Estimated by a model fitted to DFT

Q: What does surrogate r²SCAN+rVV10 give for a film of I4/mmm TiGa3(112) on Fm-3m Ni(111)?
A: The work of separation is 3.83 J/m².

Task: estimate the surrogate r²SCAN+rVV10 result for RuAl(110) on top of LaB6(111) (remark: this method has passed no lab check, and failed one on pairs that react).
Answer: work of separation 2.6 J/m²

Q: What does surrogate r²SCAN+rVV10 give for a film of Pm-3m SmRh(110) on I-42d CuInSe2(101) (remark: this method failed a lab check: work of separation)?
A: The work of separation is 1.84 J/m².

Task: estimate the surrogate r²SCAN+rVV10 result for Pm-3m LaMg(100) on P213 CoSi(100).
Answer: work of separation 2.93 J/m²

Task: estimate the surrogate r²SCAN+rVV10 result for a film of C2/m Ni3Sn4(001) on Cmcm NiB(111).
Answer: work of separation 2.33 J/m²

Task: estimate the surrogate r²SCAN+rVV10 result for a film of Pm-3m TiRu(110) on P63/mmc Mo2GaC(10-10).
Answer: work of separation 3.44 J/m²

Q: What does surrogate r²SCAN+rVV10 give for a film of Pm-3m TiIr3(110) on R-3m Y2C(0001)?
A: The work of separation is 3.81 J/m².

Q: What does surrogate r²SCAN+rVV10 give for a film of P4/mmm FePt(100) on I4/mmm TaNi2(112)?
A: The work of separation is 5.11 J/m².